Learned estimates of DFT results for materials that may not exist (not calculations):

With ML-r²SCAN, we obtain for Li3Bi2PuS6 (C2/m) a mean electron effective mass of 15.0 m_e.
Calculations on cubic LaMg(100) grown on tetragonal CdSnAs2(110), fit 3 with ML-r2SCAN+rVV10 (remark: this method failed a lab check) yield a work of separation of 2.46 J/m².
Calculations on MgSe (Fm-3m) with ML-HSE06+D3 yield a predicted band gap of 2.69 eV.
With ML-r²SCAN, we obtain for LaPd2Ge3 (I4/mmm) a formation energy of -0.72 eV/atom.
Calculations on MgBe2Zn4CO9 (Cc) with ML-r2SCAN+rVV10 yield a mean electron effective mass of 0.45 m_e.
Calculations on largely disordered Sc3W in contact with a-Al2O3 with ML-r²SCAN (remark: a learned potential made the glass) yield a unrelaxed work of separation of 4.63 J/m².
With ML-r²SCAN, we obtain for Fe41SiNi8Pt9 (Fmm2) a predicted band gap of 0.00 eV.
With ML-r2SCAN+rVV10, we obtain for a (20-1) slab of Ba6P2ON (C2/m) a surface energy of 0.44 J/m2.
With ML-r²SCAN, we obtain for K2TeF7 (C2/c) a hole mass of 18.3 m_e.
Calculations on MgSb2F12 (P-1) with ML-HSE06 yield an electronic permittivity of 2.06.
Calculations on MnRuAgGa (F-43m) with ML-r²SCAN yield a formation energy of -0.15 eV/atom.
With ML-r²SCAN, we obtain for ScSb3Se6 (Pmn21) an electronic permittivity by r2SCAN of 12.4.
Calculations on NbTcO4 (I41md) (300 K) with ML-r2SCAN+U yield an isotopically pure lattice thermal conductivity of 12.2 W/(m K).
With ML-r2SCAN+rVV10, we obtain for CH3N5OZn (Pbcm) a predicted band gap of 4.04 eV.
Calculations on Hf6Ti22Fe3PtN36 (P42/mmc) with ML-r²SCAN yield a formation energy of -1.61 eV/atom.
With ML-r2SCAN, quasi-harmonic to first order, we obtain for Mn2TiO4 (Fd-3m) a mean linear thermal expansion at 300 K by r2SCAN of 7.2 10⁻⁶/K.
Calculations on Au3Al in contact with a-Al2O3 with ML-r²SCAN (remark: a learned potential made the glass; this method failed a lab check) yield an effective work function of 4.35 eV.
With ML-HSE06, we obtain for a (011) slab of AlGa6BiO12 (P-1) (from the bulk band edges) an ionization energy of 7.88 eV.
With an ML model of a learned potential, we obtain for amorphous Si92Sc8 oxynitride with 30% N a density of 2.61 g/cm³.
Calculations on a-Al0.64Ti0.23Hf0.13O1.68 with ML-r2SCAN+rVV10 (remark: a learned potential made the glass) yield a Young's modulus of 152 GPa.
With ML-r2SCAN+rVV10, we obtain for Y2ZnNiSe5 (P1) a formation energy of -1.41 eV/atom.
With ML-r2SCAN on a learned potential's paths, we obtain for migration of the indium interstitial in Ca2In4Sn3 (Pmm2) (path: the easiest) a migration barrier of 0.21 eV.
With ML-r²SCAN, we obtain for Cs3RbAcZrCdF13 (P1) a mean electron effective mass of 0.66 m_e.
With ML-PBEsol, we obtain for Zr2Se (Pnnm) a phonon-limited resistivity at 300 K of 113 μΩ cm.
With ML-r²SCAN, we obtain for Y8Sc7CrO24 (P-1) a mean electron effective mass of 6.5 m_e.
Calculations on the point defect Al_Ba in Ba2Al2O5 (P-4m2) with ML-r2SCAN with HSE06 band edges (remark: further charges may be stable) yield a transition level above valence band (+1/0) of 3.80 eV.
With ML-HSE06, we obtain for MnMoSeO6 (P21212) a predicted band gap of 3.57 eV.
With ML-r2SCAN+rVV10, we obtain for a-Hf0.92Si0.08Ox (remark: a learned potential made the glass) a density of 8.95 g/cm³.
Calculations on amorphous Zn48Ga41Ti11 oxide with ML-r2SCAN+rVV10 (remark: a learned potential made the glass) yield a Young's modulus of 99 GPa.
With an ML model of a dielectric-dependent hybrid + spin-orbit coupling, we obtain for KNbO3/YLuO3 on La0.5Bi0.5LuO3(001) (remark: this method failed a lab check) an electron barrier from the first layer into the second of 3.59 eV.
Calculations on the point defect V_Se[0] in Hg2SnSe4 (P212121) (μ_Se at the Se-rich limit) with ML-r²SCAN yield a formation energy of 1.11 eV.
With ML-r²SCAN, we obtain for a neutral Ge vacancy in Nb3Ge (Pm-3n) (Ge-rich) a formation energy of 3.75 eV.